Estimates, from a fitted model

For each compound: ML-estimated Young's modulus [GPa]; ML-estimated bulk modulus [GPa]; ML-estimated heat of formation [eV/at.]; ML-estimated highest phonon frequency [cm⁻¹]; ML-estimated thermal conductivity [W/m·K]
MoSn2, 166, 120, -0.05, 237, 6.6
BaTi4Cu3O12, 235, 180, -2.61, 743, 2.91
Pd1.3S1.7, 65, 69, -0.34, 401, 7.5
P5Ru5Be12Fe4Si6, 269, 170, -0.47, 629, 7.7
Fe0.9Ni0.1, 182, 150, -0.01, 315, 54
V0.02Ta0.98C0.94, 510, 340, -0.73, 630, 44.4
Ti0.86V0.14C, 466, 250, -0.90, 702, 30.5
Al0.8Co5.9408Fe0.3792W0.88, 275, 220, -0.12, 315, 18.5
CrFeLa, 60, 63, 0.05, 280, 3.43
ScHfTa, 113, 100, -0.06, 195, 16.4
Er2Yb2Lu2Ge6O21, 168, 150, -2.91, 910, 3.58
Ti0.36Ta0.43V0.0777Nb0.1323C, 505, 280, -0.82, 721, 18.6
Pb2.99Ba0.01SeO5, 40.2, 36, -1.14, 728, 1.23
TaS0.3928Se0.5892 [Fm-3m], 142, 130, -0.79, 354, 4.81